Surrogate-model predictions

compound & theory & remark & interfacial work of separation [J/m²] \\
\hline
trirutile MgSb$_{2}$O$_{6}$ (001) grown on orthorhombic ScAlN$_{2}$ (010) [wurtzite (10-10)] & estimated r²SCAN+rVV10 & - & 2.57 \\
cubic NbRuSb (100) grown on cubic SrSe (100) & estimated r²SCAN+rVV10 & - & 1.26 \\
tetragonal LuVO$_{4}$ (100) grown on orthorhombic CaSO$_{4}$ (001) & estimated r²SCAN+rVV10 & - & 0.51 \\
cubic LaSn$_{3}$ (100) grown on tetragonal TiAlN$_{2}$ (001) [rock salt (100)] & estimated r²SCAN+rVV10 & - & 1.56 \\
tetragonal TiGa$_{3}$ (001) grown on rock-salt InTe (111) & estimated r²SCAN+rVV10 & - & 1.48 \\
Sc(0001) on TiB(101) (FeB structure) & estimated r²SCAN+rVV10 & this method has passed no lab check, and failed one on pairs that react & 3.9 \\
I4/mcm Fe2B(001) on Pbca HfO2(010) & estimated r²SCAN+rVV10 & this method failed a lab check: work of separation & 2.48 \\
tetragonal TiAl$_{3}$ (101) grown on orthorhombic ThS$_{2}$ (011) & estimated r²SCAN+rVV10 & this method failed a lab check: work of separation & 1.7 \\